# Neural-network predictions for real and hypothetical materials

an ML model of a learned potential run on amorphous La39Al39Si14Ta8 oxide finished: density = 4.86 g/cc
an ML model of a learned potential run on amorphous Al55Si45 oxynitride with 37% N finished: density = 2.84 g/cc
an ML model of a learned potential run on a-Si–Mg–O (32.4 at.% Si, 1.4 at.% Mg and 66.2 at.% O) finished: density = 2.19 g/cc
an ML model of a learned potential run on amorphous Ge14As15Ga10S61 finished: density = 2.95 g/cc
an ML model of a learned potential run on a-Al–Sc–Si–O (26.1 at.% Al, 11.1 at.% Sc, 2.4 at.% Si and 60.5 at.% O) finished: density = 3.15 g/cc
an ML model of a learned potential run on a-Ta–Y–O (22.8 at.% Ta, 8 at.% Y and 69.1 at.% O) finished: density = 6.09 g/cc
an ML model of a learned potential run on a-Al–Si–Mg–Ta–O (15.4 at.% Al, 12.7 at.% Si, 8.4 at.% Mg, 1.9 at.% Ta and 61.6 at.% O) finished: density = 2.98 g/cc
an ML model of a learned potential run on a-AsTe (atomic ratio As:Te = 23:77) finished: density = 5.65 g/cc
an ML model of a learned potential run on amorphous Si16Ge10Te40Se34 finished: density = 4.25 g/cc
an ML model of a learned potential run on amorphous Ti47Si40La13 oxynitride with 35% N finished: density = 4.09 g/cc
an ML model of a learned potential run on a-Al–Si–La–O (16.7 at.% Al, 14.8 at.% Si, 5.6 at.% La and 63 at.% O) finished: density = 3.20 g/cc
an ML model of a learned potential run on a-GeAsTeS (atomic ratio Ge:As:Te:S = 21:7:39:33) finished: density = 4.19 g/cc